Machine-learning estimates, not calculations

Crystal; Symmetry; Case; Method; Remark; Result
Si; -; phosphorus substitutional next to the silicon self-interstitial; ML-estimated HSE06 hybrid DFT; shallow levels aren't counted; acceptor level (-/0) above E_v 0.83 eV
monoclinic HfO2; P21/c; N on O's site next to interstitial K; ML-predicted HSE06 hybrid DFT; -; E_b for n-type limit, E_F = E_c (energy cost of separating the pair) 0.06 eV
ZrO2; P42/nmc; Ni migration by the interstitial mechanism, tetragonal, charge +2; ML-HSE06 hybrid DFT; -; migration barrier 2.03 eV
4H-SiC; P63mc; Na on Si's site next to Ti on Si's site; surrogate HSE06 hybrid DFT; shallow levels aren't counted; acceptor level (-/0) above E_v 0.73 eV